Learned estimates of DFT results (not calculations):

crystal  space group  theory  birefringence at 589 nm
C24H36CoN2O8  P1  ML-r2SCAN+rVV10 shifted to the HSE06 gap  0.106
Mg5 O14 Si2 V2  P2$_1$/c  ML-r2SCAN shifted to the HSE06 gap  0.079
cadmium gallium selenide (Cd$_3$Ga$_2$Se$_6$)  R3  ML-r2SCAN+rVV10 shifted to the HSE06 gap  0.045
intermetallic Mg$_2$SrBi$_2$  P$\bar{3}$m1  ML-r2SCAN+rVV10 shifted to the HSE06 gap  0.150